Approximate values from a learned model for real and hypothetical materials (not simulated directly):

K2CaZrSe4 (P2/m), Zr_Ca by ML-HSE06 (remark: further charges may be stable) => (+/0) CTL above the VBM 1.6 eV
LiAgO2 (C2) by ML-r2SCAN => static dielectric constant ε_0 14
interface between scandium phosphide and 6H-SiC(000-1) by ML-r2SCAN => interface energy 2.1 J/m2
monoclinic bismuth disulfide (10-1) grown on orthorhombic PtGeSe(010) by ML-r²SCAN+rVV10 (remark: this method failed a lab check) => interfacial work of separation 0.7 J/m2
interface between Zr2Rh and aluminum nitride (000-1) by ML-r²SCAN with HSE06 band edges (remark: this method failed a lab check) => E_c − E_F at the interface 1.7 eV
Gd2Ni2O5 (Pnn2) by ML-HSE06 => optical permittivity ε_opt 4.6
BaSrPH (P21/c) by ML-r²SCAN+rVV10 => predicted bandgap energy 1.7 eV
Na2BeSiO4 (F-43m), V_Na by an ML model of the study of a defect (r²SCAN, against HSE06's band edges, with one trapped carrier's self-interaction removed) (remark: further charges may be stable) => ΔH_f of the defect at E_F = E_VBM + E_g/2 in its most favorable growth limit -0.4 eV
Al(001) on Mo2N(001) (anti-anatase structure) by ML-r²SCAN+rVV10 (remark: this method failed a lab check) => interfacial work of separation 2.9 J/m2
Gd3In2Mo7N3 (Amm2) by ML-r2SCAN => predicted bandgap energy 0.0 eV
hexagonal yttrium diboride (11-20) grown on tetragonal AlGaAs2(100) [zincblende (110)] by ML-r²SCAN+rVV10 (remark: this method failed a lab check) => interfacial work of separation 1.9 J/m2
Co6AlGe (P4/mmm) by ML-r2SCAN => shear modulus μ 92 GPa